| compound | method | remark | tensile modulus [GPa] |
|---|---|---|---|
| a-Ti0.53Si0.24La0.17Hf0.06O1.92 | ML-r2SCAN+rVV10 | a learned potential made the glass | 99 |